Estimates, from a fitted model

For each compound: ML-estimated thermal conductivity λ [W/(m K)]; ML-estimated compression modulus [GPa]; ML-estimated mean atomic volume [Å³]; ML-estimated modulus of rigidity [gigapascals]
K0.32Sr0.68Fe2As2 = 2.50 62 19.51 34
Al0.79Ga0.21CuO2 = 5.5 189 10.42 80
TeS = 1.91 17.0 27.7 12
AgO12P3Zr2 (R-3c) = 2.80 103 14.26 43
ClF4GaO2 = 1.73 21.5 13.94 14
Mg2Ge0.24Si0.76 (Fm-3m) = 3.96 55 21.4 48
AgSe2Tl3 = 0.346 28.8 27.4 11
BaNa6O12Ti4 = 1.54 86 12.65 47
Bi3GaO6 = 1.37 76 15.08 36
Bi2NdPd2 = 12.7 83 23.1 22
EuIn2Zn2 = 27.9 47.7 23.4 25
AgCu2MoS2 = 1.08 92 16.21 36
Nd0.1Zr1.9Sb = 4.67 103 22.6 53
Ca2CrF9Mn = 1.74 78 13.34 31
As4CaCdSi2 = 2.89 61 23.2 26
Ca0.9538Cd0.0502Mn0.003Mg0.982Fe0.011C2O6 = 5.4 99 10.61 46
Ba3Ir2O7 = 2.26 122 15.32 43
Ba2F7Rh = 1.41 53 15.47 23
CeCl24Pb3Rb15 = 0.468 14.6 34.7 7.0
Zn0.8Be0.2S = 6.1 84 18.58 38
Li2OZr4 = 13.3 101 17.38 51
LiTe2Y = 1.66 33.1 28.6 21
ErAlO3 (erbium orthoaluminate) = 6.7 211 10.07 120
K2Cr2O6.44S0.56 = 2.30 55 14.55 27